Within ML-DFT-r2SCAN, a ZrIr₂ contact on Ge(110) is found to have an interface energy per unit area of 0.60 J m-2. NbRbSe₃ (Cmc2₁) was studied in ML-DFT-HSE06, where its predicted energy band gap equals 0.44 eV. Ga₆SeTe₅ (Cmc2₁) was studied in ML-r2SCAN+rVV10, where its formation energy from the elements equals -0.44 eV atom⁻¹. Within ML-PBEsol+SOC, CCaP₂Se₂ (I4/mmm) is found to have an electron-phonon resistivity at 300 K of 39.6 μΩ cm. a crystalline WAlN₂/ZrO₂ gate stack, interfacial oxygen 2 nm⁻² was studied in ML-DFT-r2SCAN (remark: a learned potential made the glass; this method failed a lab check), where its Φm,eff equals 3.80 eV. Within ML-r2SCAN+rVV10, AgCl₆Nb (R3) is found to have a hole effective mass mh* of 3.9 m₀. Zirconium vacancy hopping in N₂SnZr₃ (P6₃/mmc) (path: the easiest) was studied in ML-r2SCAN on a learned potential's paths, where its diffusion barrier equals 2.60 eV. Within ML-r2SCAN with HSE06 band edges, the Mo(Al) defect in Al₂Mo₄O₁₅ (P2₁/c) (remark: further charges may be stable) is found to have a trap level Et − Ev (+1/0) of 3.02 eV. Within ML-r2SCAN+rVV10 with HSE06 band edges, the ScPtSb(110)/ScAlN₂(010) [wurtzite (10-10)] heterointerface is found to have a valence-band edge of the film above that of the substrate of 2.38 eV. Ca₂CuLa₂O₈Ta (R-3) was studied in ML-DFT-r2SCAN (remark: without LO-TO splitting), where its highest optical phonon frequency at Γ equals 734 cm-1. Within ML-DD-RSH-CAM, the Sn(In) defect in InO₄Ta (P2/c) (remark: further charges may be stable) is found to have a trap level Et − Ev (+1/0) of 5.68 eV. Within ML-r2SCAN+rVV10, CdH₂O₂ (P-3m1) is found to have a formation energy from the elements of -1.18 eV atom⁻¹. Y2Ca3Al6 (P-62m) was studied in ML-DFT-r2SCAN, where its bulk modulus K equals 48.9 GPa. LiCu2Al7 (P4/mnc) was studied in ML-DFT-PBEsol, where its electron-phonon resistivity at 300 K equals 13.5 μΩ cm. Within ML-DFT-r2SCAN, the (001) surface of SrTa3O4 (Amm2) is found to have a vacuum work function of 2.37 eV. Within an ML model of a learned potential, As₀.₂₉Sb₀.₁₆Se₀.₄₈S₀.₀₇ glass is found to have a density of 4.48 g/cm^3. Within ML-r2SCAN+rVV10, Ba₃BiPd (P2₁/m) is found to have a bulk modulus K of 23.2 GPa. CdLi₆Te₄ (P6₃mc) was studied in ML-r2SCAN+rVV10, where its average electron effective mass equals 0.40 m₀. Within ML-r2SCAN with HSE06 band edges, a ZrZn contact on AlGaN₂(10-10) (remark: this method failed a lab check) is found to have an n-type Schottky barrier height of 1.45 eV. CoMn₂O₁₃P₄(001) (P-1) (from the bulk band edges) was studied in ML-DFT-HSE06, where its ionization energy equals 7.77 eV. Within ML-r2SCAN+rVV10, InPt₃ (Pm-3m) is found to have a formation energy from the elements of -0.43 eV atom⁻¹. Within ML-r2SCAN+rVV10, the (110) surface of Hf2Ni2AlBi (I-42d) is found to have a specific surface energy of 2.07 J m-2. a Zn(10-10) contact to ML BiOI was studied in ML-r2SCAN+rVV10 with HSE06 band edges (remark: this method failed a lab check), where its n-type Schottky barrier height equals -0.32 eV. Within ML-r2SCAN+rVV10 with HSE06 band edges, Cr(100) on top of MgS(100) (remark: this method failed a lab check) is found to have an n-type Schottky barrier height of 0.50 eV. Within ML-DFT-r2SCAN, IrSbTe4 (R3m) is found to have a predicted energy band gap of 0.00 eV. amorphous SiO2/HfO2 with an oxide layer of 75% Pb and 25% Pr was studied in ML-DFT-r2SCAN (remark: a learned potential made the glass; this method failed a lab check; the HfO2 is largely crystalline), where its threshold-voltage change (ΔVTH) equals -0.842 V. Ba₃Cu₄Si₂ (P-62m) was studied in ML-DFT-r2SCAN, where its predicted energy band gap equals 0.00 eV. Within ML-DFT-r2SCAN, Ga₂MnPt₅(112) (P4/mmm) is found to have a vacuum work function of 4.98 eV. Ba₂Cl₂S (Pc) was studied in ML-r2SCAN+rVV10, where its formation energy from the elements equals -2.75 eV atom⁻¹. Within ML-DFT-r2SCAN, Na₂NpO₆Pa (Fm-3m) is found to have an average electron effective mass of 9.3 m₀. Within ML-r2SCAN with HSE06 band edges, a Lu₅Si₃ contact on α-Ga₂O₃(11-20) (remark: this method failed a lab check) is found to have an n-type Schottky barrier height of 0.17 eV. Bi₄HfHgSn₂(101) (I4/mmm) was studied in ML-r2SCAN+rVV10, where its vacuum work function equals 4.20 eV.